# Values estimated by a neural network for materials that may not exist (not simulated directly)

[ML-r2SCAN] rhombohedral Y8NTe3S3 (space group R-3m, #166): Debye temperature = 331 K
[ML-r²SCAN+U] monoclinic MgMn3ScO8 (magnesium manganese scandium oxide) (space group C2/m, #12): Debye temperature = 592 K
[ML-r2SCAN] tetragonal Ca-Rh-Ir-Ga compound Ca2RhIr3Ga4 (space group P-4m2, #115): Debye temperature = 240 K
[ML-r2SCAN] rhombohedral Ca-La-Ag compound Ca2La2Ag3 (space group R-3m, #166): Debye temperature = 165 K
[ML-r2SCAN] Pd7Ga3 (space group C2/m): Debye temperature = 305 K
[ML-r2SCAN] orthorhombic V-Mn-Ni-Pt compound VMnNiPt (space group Pmmm, #47): Debye temperature = 429 K
[ML-r²SCAN+rVV10] monoclinic Eu-Cd-Pt compound Eu2Cd2Pt3 (space group C2/m, #12): Debye temperature = 188 K
[ML-r²SCAN+rVV10] triclinic C4H12N2O8V2Zn2 (space group P-1, #2): Debye temperature = 376 K
[ML-r²SCAN+rVV10] CsAs (space group P212121): Debye temperature = 118 K
[ML-r2SCAN] monoclinic Ag2SiS3 (space group Cm, #8): Debye temperature = 202 K
[ML-r2SCAN] orthorhombic Ca3As3Ga8 (space group Immm, #71): Debye temperature = 292 K
[ML-r2SCAN] Tl4GeO4 (space group P21/c): Debye temperature = 133 K
[ML-r2SCAN] monoclinic Zn2(ScO3)(OH) (space group P21, #4): Debye temperature = 430 K
[ML-r2SCAN] tetragonal SrSRuO6 (space group I41/amd, #141): Debye temperature = 415 K
[ML-r2SCAN] rhombohedral Pt-Bi compound Pt2Bi3 (space group R-3c, #167): Debye temperature = 140 K
[ML-r2SCAN] hexagonal Zr-Fe-Mo compound Zr2Fe3Mo (space group P63/mmc, #194): Debye temperature = 374 K
[ML-r2SCAN] orthorhombic lanthanum chromium oxide: Debye temperature = 554 K
[ML-r2SCAN] monoclinic Ca-Y-Mg-Ga compound Ca4Y2Mg9Ga6 (space group Pm, #6): Debye temperature = 340 K
[ML-r2SCAN] MnAl2 (space group I-42m): Debye temperature = 543 K
[ML-r2SCAN] orthorhombic Ca-La-Ga-Pd compound Ca2La4Ga5Pd5 (space group Immm, #71): Debye temperature = 204 K
[ML-r2SCAN] monoclinic IrAs3O9 (space group Cc, #9): Debye temperature = 334 K
[ML-r2SCAN] rhombohedral YMg2Au2Ge2 (yttrium magnesium gold germanide) (space group R-3m, #166): Debye temperature = 270 K
[ML-r2SCAN] tetragonal La2RuZnC (lanthanum ruthenium zinc carbide) (space group P4/mmm, #123): Debye temperature = 295 K
[ML-r2SCAN] monoclinic Y2GaSiSn (space group P2/m, #10): Debye temperature = 321 K
[ML-r2SCAN] Mg2RuF6 (space group P42/mnm): Debye temperature = 471 K
[ML-r2SCAN] orthorhombic Pd-Pt-Zn compound PdPt9Zn2 (space group Ibam, #72): Debye temperature = 266 K
[ML-r2SCAN] tetragonal Y-La-Pt compound YLaPt (space group P4/nmm, #129): Debye temperature = 145 K
[ML-r2SCAN] YScZn2Sn2 (space group P63/mmc): Debye temperature = 324 K
[ML-r2SCAN] tetragonal Sc-Pt-Au compound Sc5PtAu4 (space group P4/mmm, #123): Debye temperature = 247 K
[ML-r2SCAN] tetragonal Cd4CaO5 (cadmium calcium oxide) (space group I4, #79): Debye temperature = 392 K
[ML-r2SCAN] Ti21V3Cr35Rh2 (space group Pmmm): Debye temperature = 492 K
[ML-r2SCAN] Rb2ZrSi3O9 (space group Cmmm): Debye temperature = 489 K